| Formula | Method | Remark | Electron barrier from the first layer into the second [eV] |
|---|---|---|---|
| AlAs0.0625Sb0.9375/In0.3125Al0.6875Sb on GaSb(001) | ML-HSE06+SOC | this method failed a lab check | 0.01 |